Crystal & Theory & Predicted first layer's gap [eV] \\
\hline
InGaAs (In fraction 0.875)/In$_{0.125}$Al$_{0.875}$As$_{0.5}$Sb$_{0.5}$, strained to GaAs (001) & ML-HSE06+SOC & 0.39 \\
AlAs0.4375P0.5625/Zn0.1875Mg0.8125Se on InP(001) & ML-HSE06+SOC & 1.6 \\
Hg$_{0.4375}$Cd$_{0.1875}$Mg$_{0.375}$Te/HgZnTe (Hg fraction 0.6875), strained to CdTe (001) & ML-HSE06+SOC & 1.1 \\
ZnSeTe (Te fraction 0.6875)/In$_{0.8125}$Al$_{0.1875}$As$_{0.75}$P$_{0.25}$, strained to InP (001) & ML-HSE06+SOC & 1.8 \\
In$_{0.4375}$Al$_{0.5625}$As$_{0.25}$P$_{0.75}$/GaAs, strained to Ge (110) & ML-HSE06+SOC & 2.0 \\
In$_{0.125}$Al$_{0.875}$As$_{0.3125}$P$_{0.6875}$/InAlP (In fraction 0.375), strained to InP (001) & ML-HSE06+SOC & 1.6 \\
AlAsSb (Sb fraction 0.25)/SiGe (Ge fraction 0.375), strained to In$_{0.75}$Ga$_{0.25}$P (110) & ML-HSE06+SOC & 1.5 \\
GaAsSb (Sb fraction 0.625)/Ge, strained to ZnSe (001) & ML-HSE06+SOC & 0.7 \\
GaAs0.8125Sb0.1875/In0.6875Al0.3125As0.9375Sb0.0625 on In0.3125Ga0.6875As(001) & ML-HSE06+SOC & 0.8 \\
InAlAs (In fraction 0.25)/In$_{0.125}$Ga$_{0.875}$As$_{0.6875}$P$_{0.3125}$, strained to Si (001) & ML-HSE06+SOC & 1.3 \\
Al$_{0.375}$Ga$_{0.625}$As$_{0.875}$P$_{0.125}$/GaAs, strained to GaAs (001) & ML-HSE06+SOC & 1.9 \\
AlGaSb (Al fraction 0.1875)/In$_{0.1875}$Al$_{0.375}$Ga$_{0.4375}$Sb, strained to GaSb (001) & ML-HSE06+SOC & 0.8 \\
GaSb/In0.5Ga0.5As0.75P0.25 on InAs(001) & ML-HSE06+SOC & 0.6 \\
GeSn (Sn fraction 0.125)/SiGe (Ge fraction 0.75), strained to Ge (110) & ML-HSE06+SOC & 0.29 \\
CdSe/In$_{0.3125}$Al$_{0.6875}$As$_{0.875}$Sb$_{0.125}$, strained to InP (001) & ML-HSE06+SOC & 1.3 \\
Si0.59375Ge0.40625/Si0.9375Sn0.0625 on Ge(001) & ML-HSE06+SOC & 0.6 \\
InAs/CdSSe (Se fraction 0.375), strained to In$_{0.0625}$Ga$_{0.9375}$Sb (001) & ML-HSE06+SOC & 0.26 \\
Zn$_{0.1875}$Mg$_{0.8125}$S$_{0.75}$Te$_{0.25}$/Al$_{0.3125}$Ga$_{0.6875}$P$_{0.6875}$Sb$_{0.3125}$, strained to AlAs$_{0.8125}$P$_{0.1875}$ (001) & ML-HSE06+SOC & 2.7 \\
AlGaN (Al fraction 0.1875)/In$_{0.375}$Al$_{0.1875}$Ga$_{0.4375}$N, strained to Al$_{0.1875}$Ga$_{0.8125}$N (0001) & ML-HSE06+SOC & 3.6 \\
In$_{0.3125}$Ga$_{0.6875}$As$_{0.1875}$Sb$_{0.8125}$/HgCdSe (Hg fraction 0.4375), strained to GaSb (001) & ML-HSE06+SOC & 0.30 \\
GaAsSb (Sb fraction 0.625)/Al$_{0.125}$Ga$_{0.875}$As$_{0.25}$P$_{0.75}$, strained to GaAs (110) & ML-HSE06+SOC & 0.52 \\
AlGaSb (Al fraction 0.25)/InAlAs (In fraction 0.9375), strained to GaSb (001) & ML-HSE06+SOC & 0.9 \\
InAsP (P fraction 0.625)/InAlAs (In fraction 0.3125), strained to GaAs (001) & ML-HSE06+SOC & 1.0 \\
InAlAs (In fraction 0.375)/GaAsSb (Sb fraction 0.3125), strained to GaP (001) & ML-HSE06+SOC & 1.2 \\